Surrogate-model predictions for real and hypothetical materials (not calculations):

olivine FeMgSiO$_4$ | ML-r²SCAN+U shifted to the HSE06 gap | refractive index along the c axis at 589 nm 1.75
SbBeCu (Pm$\bar{3}$) | ML-DFT (r2SCAN) | interband part of Im ε(ω) at a photon energy of 1 eV 11.4